Calculated results with some random noise added

## ferroelectric orthorhombic HfO₂, substitutional Ta on the Hf site
approximate HSE06 results
(+/0) donor level above the valence band: 5.08 eV